Surrogate-model predictions

| Compound | Functional | Remark | Work of separation [J/m²] |
|---|---|---|---|
| face-centered cubic platinum(111) grown on cubic rubidium hexachloroplumbate (111) | ML-estimated r2SCAN+rVV10 | this method failed a lab check: work of separation | 1.12 |
| orthorhombic FeAl3Si2(100) grown on orthorhombic indium monosulfide (010) | ML-estimated r2SCAN+rVV10 | this method failed a lab check: work of separation | 1.3 |
| cubic iridium triphosphide (100) grown on tetragonal Si3Ge(110) [diamond structure (100)] | ML-estimated r2SCAN+rVV10 | - | 1.82 |
| hexagonal Pt2Si3(0001) grown on zircon-type zirconium silicate (100) | ML-estimated r2SCAN+rVV10 | this method failed a lab check: work of separation | 1.18 |
| tetragonal niobium phosphide (101) grown on cubic TiW(100) [bcc (100)] | ML-estimated r2SCAN+rVV10 | - | 4.65 |
| pyrochlore bismuth iridate (110) grown on cubic barium zirconate (110) | ML-estimated r2SCAN+rVV10 | this method failed a lab check: work of separation | 1.83 |
| rhombohedral barium hexafluorosilicate (10-10) grown on orthorhombic Ag2BaSnS4(001) | ML-estimated r2SCAN+rVV10 | - | 0.49 |
| palmierite-type Ba3P2O8(0001) grown on silica(101) [P41212] | ML-estimated r2SCAN+rVV10 | - | 0.79 |